Na4Zr3O8 in P4132 by ML-r²SCAN -> bulk elastic modulus 86 GPa